- AgRhSc2 (space group No. 225): ML-r²SCAN estimated band gap 0.00 eV
- molybdenum disilicide-structured MoSi2 (101) covered by Ca (111): ML-r2SCAN+rVV10 (remark: this method failed a lab check) work of separation 2.49 J/m²
- ZrInAg3O5 (space group No. 63): ML-r²SCAN estimated band gap 1.12 eV
- bcc niobium, dilute Cu impurity: ML-r²SCAN heat of solution from its element 0.46 eV
- Ni3Os3SrY2B6(1 0 3) (space group No. 22): ML-r²SCAN surface energy 1.90 J/m2
- WZn2O5 (space group No. 7), oxygen vacancy hopping, ion charge: -2, path: the easiest: ML-HSE06 on a learned potential's paths migration barrier 0.90 eV
- LaxBi1−xScO3 (x = 0.5)/KSbO3 heterostructure, coherently strained to (001)-oriented SrTiO3: an ML model of a dielectric-dependent hybrid + SOC (remark: this method failed a lab check) hole barrier from the first layer into the second 1.41 eV
- bismuth arsenate (space group No. 52), V_As defect, in the growth that favours it most: ML-r2SCAN with HSE06 band edges (remark: further charges may be stable) formation energy with Fermi level in mid gap 5.33 eV
- In0.1875Al0.75Ga0.0625As/GaAs1−xPx (x = 0.6875) heterostructure, coherently strained to (001)-oriented GaAs0.5625P0.4375: ML-HSE06 + SOC (remark: this method failed a lab check) hole barrier from the first layer into the second 0.01 eV
- GaZn6RhSb8 (space group No. 1): ML-r²SCAN estimated band gap 0.00 eV
- Sc5SbTe2Se2 (space group No. 71): ML-r²SCAN bulk modulus 72 GPa
- Rh6MoMg(1 1 1) (space group No. 123): ML-r²SCAN work function 4.42 eV
- monoclinic ZrS3 (001)/cubic CoSi (100) junction: ML-r2SCAN+rVV10 (remark: this method failed a lab check) work of separation 1.05 J/m²
- Mg2LaVN4 (space group Pmn21): ML-HSE06 electronic permittivity 5.60
- LaRu6Si4 (space group P-6m2): ML-r²SCAN phonon-limited resistivity at 300 K 42.2 μΩ cm
- GeSiS3 (space group P-31m), at 300 K: ML-r2SCAN+rVV10 isotopically pure lattice thermal conductivity 3.3 W/(m K)
- InxAl1−xAs (x = 0.9375)/InxAl1−xSb (x = 0.125) heterostructure, coherently strained to (001)-oriented GaSb: ML-HSE06 + SOC (remark: this method failed a lab check) electron barrier from the first layer into the second 1.32 eV
- bilayer MnAsS3F: ML-r2SCAN+rVV10 (remark: this method failed a lab check) work of separation 0.315 J/m²
- Cu (space group Fm-3m), dilute Si solute: ML-r²SCAN heat of solution from its element -0.22 eV
- RuSb on 4H-SiC (000-1): ML-r²SCAN interface energy 1.23 J/m²
- ordered K1.5Na0.5CeO3 (space group No. 12): ML-r²SCAN shear modulus 35.0 GPa
- AuAsO4 (space group No. 15), Cr_As defect: ML-r2SCAN with HSE06 band edges (remark: further charges may be stable) transition level above valence band (0/-1) 3.39 eV
- AuKBaSSe2 (space group No. 63): ML-r2SCAN and r2SCAN+rVV10 static permittivity 11.2
- AlAcLi2S4 (space group No. 121): ML-r2SCAN+rVV10 mean electron mass 0.49 m_e